| Formula | Symmetry | Functional | Abbe number |
|---|---|---|---|
| Cs2SbBrF4 | I4/m | ML-r²SCAN+rVV10 shifted to the HSE06 gap | 28.3 |
| BaSiN2 | Cmce | ML-r²SCAN shifted to the HSE06 gap | 27.7 |
| Rb2Mn(SeO4)F3 | P2_1/c | ML-r²SCAN+U shifted to the HSE06 gap | 45.9 |
| CaSnF6 | P-31c | ML-r²SCAN shifted to the HSE06 gap | 93 |
| Ir2HTeSO5F3 | P2_1/c | ML-r²SCAN shifted to the HSE06 gap | 20.0 |
| SrPbNdCoTi2O9 | Ima2 | ML-r²SCAN+rVV10 shifted to the HSE06 gap | 17.2 |
| C5H5Br2N | Fdd2 | ML-r²SCAN+rVV10 shifted to the HSE06 gap | 18.7 |
| RbAsF4 | P2_1 | ML-r²SCAN shifted to the HSE06 gap | 50.1 |
| Cs2Li2TiS4 | C222 | ML-r²SCAN+rVV10 shifted to the HSE06 gap | 15.8 |
| Rb4MgF6 | R-3c | ML-r²SCAN+rVV10 shifted to the HSE06 gap | 99 |
| Gd2Tl3H2I2Br5 | P2/m | ML-r²SCAN+rVV10 shifted to the HSE06 gap | 20.1 |
| Mn2I3Cl | C2/m | ML-r²SCAN+U+rVV10 shifted to the HSE06 gap | 21.0 |